Estimates for ideal, clean interfaces

| Compound | Method | Work of separation [J/m²] |
|---|---|---|
| Rh(111) on SmRh(111) | surrogate r2SCAN+rVV10 | 3.8 |
| TaB2(10-12) on RuAl(100) | surrogate r2SCAN+rVV10 | 5.1 |
| CaTiO3(100) on LaTaO4(001) | surrogate r2SCAN+rVV10 | 1.3 |
| Ca2Al2O5(010) on NdAlO3(11-20) | surrogate r2SCAN+rVV10 | 2.7 |